Predictions of a model fitted to DFT for real and hypothetical materials (not simulated directly)

We ran ML-r2SCAN on Sn5AgIn2Sr2 [P-43n] and found that its C11 is 59 GPa.
We ran ML-r2SCAN on Ga5Mn6 [C2/m] and found that its bulk/shear modulus ratio is 1.4.
When ZnTiV(MnO4)3 [Cc] is calculated with ML-r²SCAN+U, the universal elastic anisotropy index is 0.4.
We ran ML-r2SCAN on RuCu2La [P63/mcm] and found that its worst-axis ρ0λ is 26 ×10⁻¹⁶ Ω m².
We ran ML-r2SCAN on NbScBaO4 [P-1] and found that its electronic density of states at the Fermi level N(EF) is 0.11 per eV per atom.
When InAg3Se3 [Pnma] is calculated with ML-r²SCAN+rVV10, the net spin moment is 0.00 μB/atom.
When a cubic TiRu(111)/trigonal Ge2As2Te5(0001) stack is calculated with ML-r²SCAN+rVV10 with HSE06 band edges (remark: this method failed a lab check), the hole barrier height is 0.3 eV.
We ran ML-r2SCAN on Sn3Si [I-4] and found that its lowest bare plasma energy over all polarisations is 0.9 eV.